Estimates from a network trained on simulations for known or invented materials

[ML-DFT-r2SCAN] AuFe4Pd5 (P2_1/m): unscreened plasma frequency = 5.44 eV
[ML-DFT-r2SCAN] CaGe4Sr (F-43m): bulk elastic modulus = 50.5 GPa
[ML-r2SCAN+rVV10] CdSe2Zn (P-4m2), Cd_Zn + Zn_Cd antisite pair, charge: 0: antisite pair formation energy (nearby sites) = -0.05 eV
[ML-DFT-r2SCAN] C4H10N2S (P2_1/c): bulk elastic modulus = 10.5 GPa
[ML-DFT-r2SCAN] AgFe2LaP (I-4m2): formation enthalpy = -0.38 eV atom⁻¹
[an ML model of a learned potential] non-crystalline Te-Si-Se-Ga (17 at.% Si, 8 at.% Se and 5 at.% Ga, balance Te): density = 4.80 g cm⁻³
[ML-r2SCAN+D4] FeMoNiRh (I-4m2), (100) face: specific surface energy = 2.78 J m⁻²
[ML-HSE06 with spin–orbit coupling] junction between Ga0.5625Al0.4375As and Al0.75Ga0.25As0.9375P0.0625, (001) orientation, at the in-plane lattice constant of GaAs (remark: this method failed a lab check): hole barrier from Al0.4375Ga0.5625As into Al0.75Ga0.25As0.9375P0.0625 = 0.21 eV